Surrogate-model predictions

{"compound": "Pm-3m LuMg(111) on Pm-3m CoGa(111)", "method": "ML-r2SCAN+rVV10", "W_sep [J/m²]": 3.86}
{"compound": "GaPO4(0001) (P3_121) deposited on MoTe2(0001) (P6_3/mmc)", "method": "ML-r2SCAN+rVV10", "W_sep [J/m²]": 0.34}
{"compound": "InN(0001)A (P6_3mc) deposited on Sr2NI(0001) (R-3m)", "method": "ML-r2SCAN+rVV10", "W_sep [J/m²]": 0.54}
{"compound": "NiSi(001) (Pnma) deposited on RbNdS2(10-11) (R-3m)", "method": "ML-r2SCAN+rVV10", "remark": "this method failed a lab check: work of separation", "W_sep [J/m²]": 0.85}
{"compound": "Hf(10-11) (P6_3/mmc) deposited on YCuS2(100) (Pnma)", "method": "ML-r2SCAN+rVV10", "remark": "this method failed a lab check: work of separation", "W_sep [J/m²]": 1.85}
{"compound": "KI(100) (Fm-3m) deposited on La2O2S(0001) (P-3m1)", "method": "ML-r2SCAN+rVV10", "W_sep [J/m²]": 0.27}
{"compound": "Ti5Se4(100) (I4/m) deposited on LaYO3(100) (Pnma)", "method": "ML-r2SCAN+rVV10", "remark": "this method failed a lab check: work of separation", "W_sep [J/m²]": 0.84}
{"compound": "ZrRh3(100) (Pm-3m) deposited on ZnAl2O4(100) (Fd-3m)", "method": "ML-r2SCAN+rVV10", "remark": "this method failed a lab check: work of separation", "W_sep [J/m²]": 3.11}
{"compound": "Ir(110) (Fm-3m) deposited on Cu3VSe4(100) (P-43m)", "method": "ML-r2SCAN+rVV10", "remark": "this method failed a lab check: work of separation", "W_sep [J/m²]": 2.03}
{"compound": "Sr2B2O5(001) (P2_1/c) deposited on BiVO4(010) (C2/c)", "method": "ML-r2SCAN+rVV10", "W_sep [J/m²]": 0.9}
{"compound": "TiSe2(0001) (P-3m1) deposited on NdSe2(100) (P2_1/c)", "method": "ML-r2SCAN+rVV10", "remark": "this method failed a lab check: work of separation", "W_sep [J/m²]": 0.37}
{"compound": "Ta2Ni(110) (I4/mcm) deposited on Rh(100) (Fm-3m)", "method": "ML-r2SCAN+rVV10", "W_sep [J/m²]": 6.22}